compound, space group, case, functional, remark, result
"GaAs1−xSbx (x = 0.5)–InP heterointerface, strained to GaAs (001)", -, -, ML-HSE06 + spin-orbit coupling, this method failed a lab check, conduction band offset Ec(InP) − Ec(GaAs0.5Sb0.5) -0.32 eV
HfTi39Nb2Sb9As, R3m, -, "ML-r2SCAN, from the Fermi surface", -, average plasma frequency 1.51 eV
R-3m Ge4As2Te7(0001) on P63/mmc LaSeF(0001), -, -, ML-r2SCAN+rVV10 with HSE06 band edges, -, valence band offset Ev(Ge4As2Te7) − Ev(LaSeF) 0.35 eV
V3Te2Se4, P3m1, -, ML-r2SCAN+rVV10, -, formation energy -0.68 eV/atom
1L-GaTe contacted by Ru(11-20), -, -, ML-r2SCAN+rVV10 with HSE06 band edges, this method failed a lab check, n-type SBH 0.88 eV
Bi3InO6, R-3, "neutral oxygen-site vacancy (V_O), O-rich regime", ML-r²SCAN, -, defect formation enthalpy ΔHf 3.25 eV
HfNb3, Immm, (130) surface, "ML-BEEF-vdW, on RPBE's structures", -, adsorption energy ΔE_N calculated with the BEEF-vdW functional -2.67 eV
Sc4Ag3Al, R-3m, (01-12) facet, ML-r2SCAN+rVV10, -, E_vac − EF 3.45 eV
"CdS1−xTex (x = 0.25)–AlAs1−xSbx (x = 0.8125) heterointerface, strained to Al0.5625Ga0.4375Sb (001)", -, -, ML-HSE06 + spin-orbit coupling, this method failed a lab check, conduction band offset Ec(AlAs0.1875Sb0.8125) − Ec(CdS0.75Te0.25) 1.02 eV
Mg3TiO3N, P4/mmm, (210) facet, ML-r²SCAN, -, E_vac − EF 2.32 eV
melt-quenched amorphous Mg19.7La13.9Ta7.4O59, -, -, ML-HSE, a learned potential made the glass, estimated band gap including tail states 4.97 eV
copper tungsten sulfide, I-42m, hydrogen interstitial (H_i), ML-DD-RSH-CAM, further charges may be stable, (+/0) CTL above the VBM 1.43 eV